Estimated by a model fitted to DFT

surrogate r2SCAN run on YOF, Mn_int^+2, rhombohedral finished: diffusion barrier = 2.01 eV
ML-predicted HSE06 run on hexagonal La2O3, Cl_int [+1] finished: energy barrier for diffusion (excluding formation) = 1.18 eV
ML-estimated r2SCAN run on ZrN (Fm-3m), vacancy-mediated Zn diffusion, rock-salt, on Zr's site, paired with a vacancy of Zr finished: hopping barrier for long-range diffusion = 3.46 eV
ML-r2SCAN run on BAs (F-43m), Mn in interstitial configuration carrying total charge 0, zinc-blende finished: migration energy = 1.85 eV
surrogate r2SCAN run on MoS2, Ta on interstitial sites in charge state +2, bulk 2H finished: energy barrier for diffusion (excluding formation) = 1.65 eV
ML-r2SCAN run on SiO2, interstitially diffusing I in the +1 charge state, α-quartz finished: rate-limiting migration barrier = 0.47 eV
ML-predicted r2SCAN run on zinc-blende GaSb, Zr on the Ga site paired with a Ga vacancy in the -2 charge state finished: activation energy for migration = 1.85 eV
ML-estimated HSE06 run on HfSiO4, W_i carrying total charge +1, zircon-type finished: rate-limiting migration barrier = 1.37 eV
ML-r2SCAN run on SiGe, ordered as zinc blende (the real alloy is random), P_int in charge state +3 finished: kinetic barrier to long-range diffusion = 1.02 eV
ML-r2SCAN run on polar orthorhombic HfO2, P on the O site paired with a O vacancy [-1] finished: migration energy = 2.86 eV
estimated r2SCAN run on Cu2O (Pn-3m), Au migration by the interstitial mechanism, cuprite, charge -1 finished: diffusion barrier = 0.45 eV
estimated r2SCAN run on Sc2O3 (Ia-3), interstitial Mn with charge +4, bixbyite finished: diffusion barrier = 1.84 eV